- La₂PdGa in Imma: ML-DFT (r2SCAN) plasmonic FOM (−Re ε/Im ε) at 633 nm 0.19
- Hf₄RhOS₂ in P3̄m1: ML-DFT (r2SCAN) plasmonic FOM (−Re ε/Im ε) at 633 nm 0.12
- DyYAg in P-62m: ML-DFT (r2SCAN) plasmonic FOM (−Re ε/Im ε) at 633 nm 0.27
- Y₁₀Zr₅C₁₈ in Pm: ML-DFT (r2SCAN) plasmonic FOM (−Re ε/Im ε) at 633 nm 0.04
- EuRuN₃ in Cmcm: ML-DFT (r2SCAN) plasmonic FOM (−Re ε/Im ε) at 633 nm 0.07
- Ag3Zn3Ga2 in C2/m: ML-DFT (r2SCAN) plasmonic FOM (−Re ε/Im ε) at 633 nm 0.99
- La2Cu4Ga3Sc in P-4m2: ML-DFT (r2SCAN) plasmonic FOM (−Re ε/Im ε) at 633 nm 0.30
- CrNi₃Bi₂Pd in Fm3̄m: ML-DFT (r2SCAN) plasmonic FOM (−Re ε/Im ε) at 633 nm 0.10
- Y₃MgMn in C2/m: ML-DFT (r2SCAN) plasmonic FOM (−Re ε/Im ε) at 633 nm 0.23
- LaMg4In in Cmcm: ML-DFT (r2SCAN) plasmonic FOM (−Re ε/Im ε) at 633 nm 0.45
- Y₃Pu₂Ir₄Pt₆ in C2/m: ML-DFT (r2SCAN) plasmonic FOM (−Re ε/Im ε) at 633 nm 0.09
- Ba2Pt8P in Amm2: ML-DFT (r2SCAN) plasmonic FOM (−Re ε/Im ε) at 633 nm 0.15
- Sr5Pd2Pt in I4/mcm: ML-DFT (r2SCAN) plasmonic FOM (−Re ε/Im ε) at 633 nm 0.23
- La₁₄ZnIn₈Ag in R3m: ML-DFT (r2SCAN) plasmonic FOM (−Re ε/Im ε) at 633 nm 0.18
- Ta6PtSc in Ama2: ML-DFT (r2SCAN) plasmonic FOM (−Re ε/Im ε) at 633 nm 0.13
- Bi2Pt5Au5Se in R-3m: ML-r²SCAN+rVV10 plasmonic FOM (−Re ε/Im ε) at 633 nm 0.13
- NdNi₂Sn₂ in I4/mmm: ML-DFT (r2SCAN) plasmonic FOM (−Re ε/Im ε) at 633 nm 0.00
- VNb₁₂Rh₃ in Pmmm: ML-DFT (r2SCAN) plasmonic FOM (−Re ε/Im ε) at 633 nm 0.24
- PtPdGe in Pnma: ML-DFT (r2SCAN) plasmonic FOM (−Re ε/Im ε) at 633 nm 0.09
- NbFeSeS₂ in Immm: ML-DFT (r2SCAN) plasmonic FOM (−Re ε/Im ε) at 633 nm 0.02
- SrGaIn5 in P4/mmm: ML-DFT (r2SCAN) plasmonic FOM (−Re ε/Im ε) at 633 nm 1.04
- Pd7GaP2Te2 in I4/mmm: ML-DFT (r2SCAN) plasmonic FOM (−Re ε/Im ε) at 633 nm 0.52
- K2Rh3CuAs4 in P-4m2: ML-DFT (r2SCAN) plasmonic FOM (−Re ε/Im ε) at 633 nm 0.54
- La₄NiBi in P3̄m1: ML-DFT (r2SCAN) plasmonic FOM (−Re ε/Im ε) at 633 nm 0.11